Within ML-r²SCAN, HfC6 (space group P6/mmm) is found to have a phonon-limited resistivity at 300 K of 19.3 μΩ cm.